amorphous SiO2/HfO2 with an oxide layer of 75% Be and 25% La
functional: ML-r2SCAN
remark: a learned potential made the glass; this method failed a lab check; the HfO2 is largely crystalline
ΔVth: -0.168 V

amorphous SiO2/HfO2 stack with a layer of samarium oxide
functional: ML-r2SCAN
remark: a learned potential made the glass; this method failed a lab check; the HfO2 is largely crystalline
ΔVth: -0.492 V